Estimated by a model fitted to DFT

monoclinic HfO2, nearest-neighbour pair of one F atom in an interstitial position and a single Li interstitial
functional: ML-estimated HSE06
remark: shallow levels aren't counted
+1/0 level, VBM-referenced: 1.04 eV